Neural-network predictions for known or invented materials (not calculations):

We ran ML-r2SCAN with HSE06 band edges on interstitial S in CdAuC2S2N2 (P63mc) (remark: further charges may be stable) and found that its charge-state transition level (−/0) referenced to the VBM is 2.03 eV.

We ran ML-DFT-r2SCAN on Pd in the Al matrix (T = 750 K) and found that its free energy of solute segregation to grain boundaries is -0.37 eV.

When non-crystalline Si₀.₀₉C₀.₈₃N₀.₀₈ (mass density 2.609 g cm⁻³) is calculated with ML-r2SCAN+rVV10 (remark: a learned potential made the glass), the modulus of elasticity is 317 GPa.

We ran ML-DFT-r2SCAN on Ag₂Au₈Si (Imm2) and found that its electrical resistivity at 300 K is 12.9 μΩ-cm.

We ran ML-DFT-r2SCAN on NbAsS (Pca2₁) and found that its modulus of rigidity (G) is 78 GPa.

We ran ML-r2SCAN+rVV10 on NaBeAs (Pnma) and found that its compression modulus is 50.2 GPa.

When Ca and Ti on each other's sites in CaTiO₃ (P4mm) (charge: 0) is calculated with ML-DFT-r2SCAN, the energy required to interchange two atoms on nearby lattice sites is 3.49 eV.

When non-crystalline Zn₀.₈₆Al₀.₁₄O₁.₀₇ is calculated with ML-r2SCAN+rVV10 (remark: a learned potential made the glass), the modulus of elasticity is 91 GPa.